Machine-learning estimates, not calculations

At the ML-r2SCAN+rVV10 level, the tetragonal MoSi2(001)/hexagonal TaB2(10-11) interface shows a work of separation of 2.63 J/m². At the ML-r2SCAN+rVV10 level, the cubic HoHg(110)/cubic AgBr(100) interface (remark: this method failed a lab check: work of separation) shows a work of separation of 1.58 J/m². According to ML-r2SCAN+rVV10, the hexagonal Hf2S(0001)/orthorhombic NiSi(111) interface has a work of separation of 4.74 J/m². According to ML-r2SCAN+rVV10, the orthorhombic PdGe(011)/rhombohedral Bi2Se3(0001) interface (remark: this method failed a lab check: work of separation) has a work of separation of 0.48 J/m². At the ML-r2SCAN+rVV10 level, Y(0001) on TiO2(110) (rutile structure) (remark: this method failed a lab check: a work of adhesion's change between two substrates) shows a work of separation of 3.65 J/m². At the ML-r2SCAN+rVV10 level, Cmmm BiTi8O7(010) on P4/mmm MnAl(001) shows a work of separation of 2.42 J/m². At the ML-r2SCAN+rVV10 level, the tetragonal CuGaS2(101)/orthorhombic ZrO2(210) interface shows a work of separation of 1.03 J/m². According to ML-r2SCAN+rVV10, the cubic ScNi2(111)/cubic ZrRu(111) interface has a work of separation of 5.25 J/m².